1. Fe<sub>2</sub>IrAg<sub>2</sub> (space group Pmc2<sub>1</sub>): ML-r2SCAN max. plasma freq. 5.3 eV
2. AgAlSnO<sub>4</sub> (space group I-4): ML-r2SCAN dimensionless Fröhlich hole–phonon coupling constant 8
3. Sc4ZnGeN2 (space group Pbcm): ML-r2SCAN C<sub>abs</sub>/V of a small sphere in water (400–700 nm) 20 μm²/μm³
4. Zn(0001) on top of Al<sub>2</sub>SiO<sub>5</sub>(001): ML-r²SCAN+rVV10 separation between the metal and substrate slabs 2.2 Å
5. KHo(SO<sub>4</sub>)<sub>2</sub> (space group P-3): ML-r2SCAN (remark: 4f levels left out) r²SCAN bandgap excluding SOC 6.6 eV
6. Y<sub>4</sub>RhGa<sub>12</sub> (space group Im-3m): ML-r2SCAN ρ·λ 22 ×10⁻¹⁶ Ω m²
7. RhSn<sub>2</sub>Ga<sub>8</sub> (space group C2/m): ML-r2SCAN D(E<sub>F</sub>) 0.31 per eV per atom
8. Cd<sub>5</sub>O<sub>4</sub>S (space group R3m): ML-r²SCAN+rVV10 C<sub>13</sub> 79 GPa
9. Zn<sub>3</sub>CoY<sub>8</sub>O<sub>16</sub> (space group P-4m2): ML-r²SCAN+U phonon free energy at 200 K 46 meV per atom
10. Ba<sub>4</sub>InNbO<sub>8</sub> (space group P2<sub>1</sub>/c): ML-r²SCAN shifted to the HSE06 gap Δn at 589 nm 0.023
11. (1-11)-oriented MgCu<sub>3</sub>Pt<sub>2</sub>F<sub>16</sub> surface (space group P-1), from the bulk band edges: ML-r²SCAN+U electron affinity χ 6.8 eV
12. Cd3AsI2Br (space group P2): ML-r²SCAN+rVV10 B 20 GPa
13. Al<sub>2</sub>As<sub>5</sub> (space group I4/m): ML-r²SCAN+rVV10 zero-point energy correction 36 meV per atom
14. Na<sub>2</sub>Ba<sub>3</sub>Si<sub>3</sub>O<sub>10</sub> (space group P-1): ML-r2SCAN mean phonon frequency 386 1/cm
15. (Al<sub>2</sub>O<sub>3</sub>)<sub>0.639</sub>(CaO)<sub>0.361</sub> glass: ML-r²SCAN+rVV10 (remark: a learned potential made the glass) cation coordination number (mean) 4.8
16. CeAuGa<sub>3</sub> (space group I4mm): ML-r²SCAN+rVV10 absolute DOS spin polarization at E<sub>F</sub> 0 %